Machine-learning estimates, not calculations

surrogate HSE06 run on crystalline InGaZnO4, with Ga and Zn ordered in rows, Re_Ga-Zr_In complex finished: binding energy (positive if they attract) (between neutral defects) = 0.15 eV
ML-HSE06 run on β-Ga2O3, nearest-neighbor pair of interstitial Ga and Sn at a Ga site finished: charge-conserving binding energy for Sn_Ga(+1) + Ga_i(+3) → Sn_Ga–Ga_i(+4) = -1.18 eV
ML-predicted HSE06 run on α-Al2O3, complex of P substituting for O and F substituting for O at nearest-neighbour separation (remark: shallow levels aren't counted) finished: (+5/+4) level measured from the valence band maximum = 0.48 eV
surrogate r2SCAN run on Si, Ag interstitial carrying total charge 0, diamond-cubic finished: energy barrier for diffusion (excluding formation) = 0.35 eV